ML estimates:

[ML-r2SCAN meta-GGA] Cd2ZnS3 [#156]: universal elastic anisotropy (AU) = 0.39